# Surrogate-model predictions for materials that may not exist (not first-principles results)

| Crystal | Symmetry | Theory | Formation energy [eV per atom] |
|---|---|---|---|
| TcPb₂F₈ | C2/m | ML-r2SCAN meta-GGA | -2.54 |